## melt-quenched amorphous Al₀.₇₅Si₀.₁₉Zn₀.₀₆O₁.₅₇
ML-r2SCAN+rVV10 results
remark: a learned potential made the glass
ρ: 3.1 g/cm³

## melt-quenched amorphous Ge₀.₄₃Se₀.₃₃Sn₀.₂₄
ML-r2SCAN+rVV10 results
remark: a learned potential made the glass
ρ: 5.4 g/cm³

## melt-quenched amorphous Sn₀.₈₂Ta₀.₁₈O₂.₀₉
ML-r2SCAN+rVV10 results
remark: a learned potential made the glass
ρ: 6.8 g/cm³

## melt-quenched amorphous lanthanum hafnium oxynitride (Hf/(La+Hf) = 0.45, N/(N+O) = 0.39)
ML-r2SCAN+rVV10 results
remark: a learned potential made the glass
ρ: 7.6 g/cm³

## amorphous La69Ba17Hf14 oxide
ML-r2SCAN+rVV10 results
remark: a learned potential made the glass
ρ: 6.4 g/cm³

## melt-quenched amorphous magnesium barium calcium strontium oxynitride (Ba/(Mg+Ba+Ca+Sr) = 0.24, Ca/(Mg+Ba+Ca+Sr) = 0.13, Sr/(Mg+Ba+Ca+Sr) = 0.11, N/(N+O) = 0.29)
ML-r2SCAN+rVV10 results
remark: a learned potential made the glass
ρ: 4.0 g/cm³

## melt-quenched amorphous As₀.₅₁Te₀.₃₁Sb₀.₁₈
ML-r2SCAN+rVV10 results
remark: a learned potential made the glass
ρ: 5.5 g/cm³

## melt-quenched amorphous Hf₀.₆₁Ta₀.₂₁Al₀.₁₆Sc₀.₀₂O₂.₀₂
ML-r2SCAN+rVV10 results
remark: a learned potential made the glass
ρ: 8.3 g/cm³